ML-r2SCAN meta-GGA gives MgIrSn [Im-3m] a shear modulus G of 46.5 GPa.